Neural-network predictions for real and hypothetical materials:

We ran ML-r2SCAN with hybrid band edges on amorphous Zn0.9Hf0.1O1.1/Ge (remark: a learned potential made the glass; this method failed a lab check) and found that its conduction band lineup (insulator measured from the semiconductor) is 0.4 eV. We ran ML-r2SCAN with hybrid band edges on amorphous Sc2Ge2O7/4H-SiC (remark: a learned potential made the glass; this method failed a lab check) and found that its conduction band lineup (insulator measured from the semiconductor) is 0.5 eV.